Within ML-r2SCAN+U and HSE06, K3Co2H7 (#25) is found to have a hydrostatic piezoelectric strain coefficient (magnitude) of 1.4 pC/N.

Within ML-r2SCAN, Cd2CS4 (#121) is found to have a hydrostatic piezoelectric strain coefficient (magnitude) of 0.0 pC/N.

Cr2Ru2O11 (#155) was studied in ML-r2SCAN+U and HSE06, where its hydrostatic piezoelectric strain coefficient (magnitude) equals 0.6 pC/N.

Na6Y15Zr5Ag9Se40 (#9) was studied in ML-r2SCAN+rVV10 and r2SCAN, where its hydrostatic piezoelectric strain coefficient (magnitude) equals 1.4 pC/N.

Within ML-r2SCAN+rVV10 and r2SCAN, ordered Cd0.2Zn0.8Te0.8S0.2 (#44) is found to have a hydrostatic piezoelectric strain coefficient (magnitude) of 0.3 pC/N.

Ga8SbAs7 (F-43m) was studied in ML-r2SCAN, where its hydrostatic piezoelectric strain coefficient (magnitude) equals 0.0 pC/N.

Within ML-r2SCAN+rVV10 and r2SCAN, Ba4AgTe2N2O8 (#38) is found to have a hydrostatic piezoelectric strain coefficient (magnitude) of 2.3 pC/N.

Within ML-r2SCAN, AgZnGaTe3 (#8) is found to have a hydrostatic piezoelectric strain coefficient (magnitude) of 0.4 pC/N.

Within ML-r2SCAN+rVV10 and r2SCAN, BiSe2 (P21) is found to have a hydrostatic piezoelectric strain coefficient (magnitude) of 8.3 pC/N.

Within ML-r2SCAN, Mg3InGaO6 (#160) is found to have a hydrostatic piezoelectric strain coefficient (magnitude) of 0.7 pC/N.

Y3GaS6 (#36) was studied in ML-r2SCAN, where its hydrostatic piezoelectric strain coefficient (magnitude) equals 0.8 pC/N.

Within ML-r2SCAN, Be3P4 (#43) is found to have a hydrostatic piezoelectric strain coefficient (magnitude) of 0.7 pC/N.

Within ML-r2SCAN+U and HSE06, Ra2VGe2O8 (P4bm) is found to have a hydrostatic piezoelectric strain coefficient (magnitude) of 7.1 pC/N.

Within ML-r2SCAN+rVV10 and r2SCAN, BaLi12Hf3Te12Se2 (I-42m) is found to have a hydrostatic piezoelectric strain coefficient (magnitude) of 0.0 pC/N.

Within ML-r2SCAN, Tl3TaS4 (#215) is found to have a hydrostatic piezoelectric strain coefficient (magnitude) of 0.3 pC/N.

Within ML-r2SCAN+rVV10 and HSE06, ordered NSe0.5S0.5 (#99) is found to have a hydrostatic piezoelectric strain coefficient (magnitude) of 0.8 pC/N.

ordered BeSn0.5Si0.5N2 (#31) was studied in ML-r2SCAN, where its hydrostatic piezoelectric strain coefficient (magnitude) equals 0.5 pC/N.

brownmillerite Sr2MnGaO5 was studied in ML-r2SCAN+U and HSE06, where its hydrostatic piezoelectric strain coefficient (magnitude) equals 1.0 pC/N.

Within ML-r2SCAN, Ca3CdN2F2 (Cc) is found to have a hydrostatic piezoelectric strain coefficient (magnitude) of 5.4 pC/N.

RbB3O5 (P212121) was studied in ML-r2SCAN, where its hydrostatic piezoelectric strain coefficient (magnitude) equals 0.2 pC/N.

ordered Mg0.2Zn0.8Te (#156) was studied in ML-r2SCAN+rVV10 and r2SCAN, where its hydrostatic piezoelectric strain coefficient (magnitude) equals 0.4 pC/N.

Within ML-r2SCAN, Zn3InLuO6 (#160) is found to have a hydrostatic piezoelectric strain coefficient (magnitude) of 0.3 pC/N.

Li2In(HPO4)(PO4) (P21) was studied in ML-r2SCAN, where its hydrostatic piezoelectric strain coefficient (magnitude) equals 0.8 pC/N.

Gd3NiGaS7 (P63) was studied in ML-r2SCAN and HSE06, where its hydrostatic piezoelectric strain coefficient (magnitude) equals 5.0 pC/N.